# Learned estimates of DFT results for possibly hypothetical materials

interface between Co and Si(100), with interfacial Sc / ML-DFT-r2SCAN / areal energy density of the interface: 0.39 J m⁻²